La4Ta2O11 in No. 2 was studied in ML-r²SCANh, where its static dielectric constant equals 25.2. Within ML-r²SCAN+U and HSE06, Li2Ni4O5 in P63mc is found to have a static dielectric constant of 10.4. Li20As3IrO16 in No. 33 was studied in ML-r²SCAN+U and HSE06, where its static dielectric constant equals 9.5. Within ML-DFT (r2SCAN), Cs4TiF10 in No. 5 is found to have a static dielectric constant of 7.5.